Machine-learning estimates, not calculations

Q: What does estimated HSE06 give for As on O's site next to Sn on Ti's site in anatase TiO2 (space group I41/amd)?
A: The binding energy E_b (E_F = E_v + E_g/2, > 0 is attractive) is 0.21 eV.

Task: estimate the ML-predicted r2SCAN result for Mn hopping between interstitial positions in rhombohedral LiTaO₃ (3+ charge state).
Answer: migration barrier 2.01 eV

Task: estimate the estimated HSE06 result for Ge incorporated on the Ga sublattice adjacent to K incorporated on the Ga sublattice in beta-Ga₂O₃.
Answer: binding energy E_b (Ge_Ga⁺ + K_Ga⁰ ⇌ (Ge_Ga-K_Ga)⁺, > 0 is attractive) 0.37 eV

Task: estimate the surrogate HSE06 result for Be incorporated on the Hf sublattice adjacent to La incorporated on the Hf sublattice in HfZrO₄ (space group Pc, No. 7) (ordered mixed crystal).
Answer: binding energy E_b (Be_Hf²⁻ + La_Hf⁻ ⇌ (Be_Hf-La_Hf)³⁻, > 0 is attractive) 0.22 eV

Q: What does ML-predicted HSE06 give for P incorporated on the Cu sublattice adjacent to the H interstitial in Cu₂O (space group Pn3̄m, No. 224)?
A: The binding energy E_b (neutral pair from neutral constituents, > 0 is attractive) is 0.43 eV.

Task: estimate the ML-HSE06 result for Ni incorporated on the B sublattice adjacent to the O interstitial in cubic BN.
Answer: binding energy E_b (neutral pair from neutral constituents, > 0 is attractive) 1.11 eV

Task: estimate the ML-estimated HSE06 result for C incorporated on the Ga sublattice adjacent to Nb incorporated on the Ga sublattice in wurtzite GaN (space group P6₃mc, No. 186).
Answer: binding energy E_b (neutral pair from neutral constituents, > 0 is attractive) 1.01 eV

Q: What does ML-estimated HSE06 give for Be on In's site next to Mg on In's site in bixbyite In2O3 (space group Ia-3)?
A: The binding energy E_b (Fermi level at the host's own trapped hole's level, > 0 is attractive) is 0.83 eV.

Task: estimate the ML-predicted HSE06 result for a vacancy of Zr next to a vacancy of Zr in monoclinic ZrO2 (space group P21/c).
Answer: binding energy E_b (Va_Zr²⁻ + Va_Zr⁻ ⇌ (Va_Zr-Va_Zr)³⁻, > 0 is attractive) 1.4 eV

Q: What does ML-r2SCAN give for F hopping between interstitial positions in fluorite-type NiSi₂?
A: The migration barrier is 0.68 eV.

Task: estimate the surrogate HSE06 result for Br incorporated on the Te sublattice adjacent to Cl incorporated on the Te sublattice in zinc blende CdTe (remark: shallow levels aren't counted).
Answer: transition level (0/2+) above E_v 1.41 eV

Q: What does ML-estimated HSE06 give for Si incorporated on the Al sublattice adjacent to the Mn interstitial in θ-Al₂O₃ (space group C2/m, No. 12)?
A: The binding energy E_b (Si_Al⁰ + Mnᵢ⁰ ⇌ (Si_Al-Mnᵢ)⁰, > 0 is attractive) is 1.06 eV.

Task: estimate the surrogate HSE06 result for Ca incorporated on the Hf sublattice adjacent to Mg incorporated on the Hf sublattice in o-HfO₂ (space group Pca2₁, No. 29) (remark: shallow levels aren't counted).
Answer: transition level (2−/0) above E_v 1.33 eV

Q: What does surrogate r2SCAN give for Ti hopping between interstitial positions in zircon-type ZrSiO₄ (neutral charge state)?
A: The migration barrier is 0.64 eV.

Task: estimate the ML-estimated HSE06 result for C incorporated on the Al sublattice adjacent to the Ni interstitial in cubic AlAs.
Answer: binding energy E_b (C_Al⁰ + Niᵢ⁰ ⇌ (C_Al-Niᵢ)⁰, > 0 is attractive) 0.6 eV

Q: What does ML-estimated HSE06 give for F incorporated on the P sublattice adjacent to Zn incorporated on the Ga sublattice in zinc blende GaP?
A: The binding energy E_b (F_P⁺ + Zn_Ga⁻ ⇌ (F_P-Zn_Ga)⁰, > 0 is attractive) is 0.84 eV.